Estimated by a model fitted to DFT

compound, method, remark, ideal work of separation [J m-2]
hexagonal GaN(0001)B with an IrGe₄(0001) overlayer, ML-r²SCAN+rVV10, this method failed a lab check: work of separation, 2.91
Cu₃TaS₄(110) with a TbHg(110) overlayer, ML-r²SCAN+rVV10, this method failed a lab check: work of separation, 1.9
Pbcn V2C(010) on P-3c1 Mg4Nb2O9(0001), ML-r²SCAN+rVV10, this method failed a lab check: work of separation, 1.9
Ti₃O(0001) with a fcc Co(111) overlayer, ML-r²SCAN+rVV10, -, 5.32